orthorhombic CrNi5Pt6 (Immm) was studied in ML-r2SCAN meta-GGA, where its lowest plasma frequency equals 4.41 eV.
triclinic NRu2Sr6 (P1) was studied in ML-r2SCAN meta-GGA, where its lowest plasma frequency equals 1.34 eV.
Within ML-r2SCAN meta-GGA, tetragonal CoPd5Ta (P4/mmm) is found to have a lowest plasma frequency of 2.79 eV.
rhombohedral Be16RhSc2 (R3m) was studied in ML-r2SCAN meta-GGA, where its lowest plasma frequency equals 3.16 eV.
Within ML-r2SCAN meta-GGA, Y2Cu3Al9 (C2/c) is found to have a lowest plasma frequency of 2.60 eV.
orthorhombic AlCuNbZn (Cmme) was studied in ML-r2SCAN meta-GGA, where its lowest plasma frequency equals 3.74 eV.
ScZr2IrAu2In3 (Amm2) was studied in ML-r2SCAN meta-GGA, where its lowest plasma frequency equals 1.20 eV.
Within ML-r2SCAN meta-GGA, orthorhombic BLa (Cmcm) is found to have a lowest plasma frequency of 3.37 eV.
Within ML-r2SCAN meta-GGA, tetragonal Cr4PdTa5 (P4/mmm) is found to have a lowest plasma frequency of 2.54 eV.
orthorhombic CuGe2Ni (Amm2) was studied in ML-r2SCAN meta-GGA, where its lowest plasma frequency equals 5.17 eV.
trigonal Cu6Rh2Sr (P-3m1) was studied in ML-r2SCAN meta-GGA, where its lowest plasma frequency equals 3.38 eV.
Within ML-r2SCAN meta-GGA, trigonal ErIn4LaMo2Ni (P-3m1) is found to have a lowest plasma frequency of 2.03 eV.